Estimated by a model fitted to DFT

ML-predicted r2SCAN+rVV10 predicts that a cubic Ca (110)/orthorhombic YF<sub>3</sub> (010) junction (remark: this method failed a lab check: work of separation) has a work of separation of 0.56 J m-2.
ML-predicted r2SCAN+rVV10 gives a hexagonal Ru<sub>2</sub>B<sub>3</sub> (10-10)/orthorhombic Pb<sub>2</sub>OClF (001) junction (remark: this method failed a lab check: work of separation) a work of separation of 1.19 J m-2.